ML estimates for real and hypothetical materials (not first-principles results):

With ML-DFT (r2SCAN), we obtain for the crystalline AuRu–HfO2 interface, interfacial oxygen 2 nm⁻² (remark: a learned potential made the glass; this method failed a lab check) an effective work function of 5.29 eV.